These calculated values have been blurred a little, so none is exact.

What does approximate PBE0 give for the transition level (0/2+) above Ev of Al_Zn–H_i in B4 zinc(II) oxide (remark: at or just beyond a band edge in HSE06)? about 3.21 eV.
If approximate r2SCAN is used for Li on Ga's site next to Sn on Ga's site in beta-Ga2O3 (C2/m), the resulting acceptor level (-/0) above Ev is about 0.93 eV.
With approximate PBE0, the transition level (2-/0) above Ev for B on Si's site next to F on O's site in α-quartz SiO2 (P3221) (remark: B_Si–F_O(-2) has rearranged away from the named sites) is about 7.74 eV.
Method: approximate HSE06; property: donor level (0/+) above Ev; structure: Nb_Hf–H_i in monoclinic hafnia; value: 3.31 eV.
Modelling Ga_Sn–Sb_Sn in tetragonal rutile stannic oxide with approximate PBE0, one finds that the double donor level (+/2+) above Ev is 0.85 eV.
With approximate HSE06, the triple donor level (2+/3+) above Ev for C_O–Ca_Al in alpha-aluminum oxide (R-3c) (remark: the host may rearrange around C_O–Ca_Al(+2); the host may rearrange around C_O–Ca_Al(+3)) is 2.8 eV.
Next is S_O–H_i in quartz (silicon dioxide) (P3221), where approximate HSE06 puts the transition level (-/+) above Ev at 4.85 eV.
Going by approximate r2SCAN, the donor level (0/+) above Ev for Ca on Ga's site next to Sc on Ga's site in wurtzite GaN (P63mc) should be -0.57 eV.
The approximate HSE06 data give the donor level (0/+) above Ev for the point defect O_i in 4H-silicon carbide (P63mc) as 0.93 eV.
